Properties predicted by machine learning for possibly hypothetical materials (not calculations).

We ran ML-hybrid DFT (HSE06) on a nickel interstitial defect in ordered Mg₀.₅Cd₀.₅Se (space group I-42d, tetragonal) (remark: further charges may be stable) and found that its trap level E_t − E_v (1+/0) is 1.37 eV.
When zirconium substituting for lanthanum in LaGaN₂ (space group P2₁/c, monoclinic) is calculated with ML-r2SCAN with HSE06 band edges (remark: further charges may be stable), the trap level E_t − E_v (1+/0) is 2.67 eV.
When selenium substituting for antimony in half-Heusler ZrRhSb is calculated with ML-DD-RSH-CAM (remark: further charges may be stable), the trap level E_t − E_v (1+/0) is 1.41 eV.
When bromine substituting for oxygen in SiO₂ (space group I-42d, tetragonal) is calculated with ML-r2SCAN with HSE06 band edges (remark: further charges may be stable), the trap level E_t − E_v (1+/0) is 5.06 eV.
When fluorine substituting for oxygen in Ag₂SO₃ (space group P2₁/c, monoclinic) is calculated with ML-r2SCAN with HSE06 band edges (remark: further charges may be stable), the trap level E_t − E_v (1+/0) is 1.79 eV.
We ran ML-r2SCAN with HSE06 band edges on a barium interstitial in BaSr₄Lu₂Bi₄O₁₈ (space group P2₁, monoclinic) (remark: further charges may be stable) and found that its trap level E_t − E_v (1+/0) is 2.18 eV.
When tellurium substituting for arsenic in PtSi₃As₂ (space group P1, triclinic) is calculated with ML-DD-RSH-CAM (remark: further charges may be stable), the trap level E_t − E_v (1+/0) is 0.66 eV.
We ran ML-r2SCAN with HSE06 band edges on praseodymium substituting for yttrium in RbSrYC₂O₇ (space group P2₁/c, monoclinic) (remark: further charges may be stable; 4f levels left out) and found that its trap level E_t − E_v (1+/0) is 0.93 eV.